ML-r²SCAN gives MgAlIn2Sn4Ge4O4 in P-6m2 an imaginary part of the interband dielectric function at 2 eV of 15.7.